{"compound": "FeInO3", "space_group": "Pnma, #62", "system": "(100) surface plane", "method": "ML-DFT-r2SCAN", "surface energy [J/m2]": 1.2}
{"compound": "Bi2GdO4At", "space_group": "P4/mmm, #123", "method": "ML-DFT-HSE06", "electronic permittivity": 6.4}